Crystal	Symmetry	Functional	Hole mass [m_e]
Ca6Nd5CuBi2O19	P1	ML-r2SCAN meta-GGA	11.2